GdFeSb3 [Pbcm] was studied in ML-r2SCAN, where its highest plasma frequency equals 4.05 eV. Within ML-r2SCAN, Y2CrB6 [Pbam] is found to have a highest plasma frequency of 2.35 eV. Within ML-r2SCAN, CaScTi4Co2Ni4 [P2_1] is found to have a highest plasma frequency of 2.41 eV. Within ML-r2SCAN, Sc6MnAl2 [P-62m] is found to have a highest plasma frequency of 4.18 eV.